compound; symmetry; system; theory; remark; result
a-Al2O3–crystalline Ti3MoC4 interface; -; -; ML-DFT (r2SCAN); a learned potential made the glass; unrelaxed Wad 0.97 J/m^2
TlSc3Te4; Cmmm; (021) face; ML-r2SCAN+rVV10; -; workfunction 3.53 eV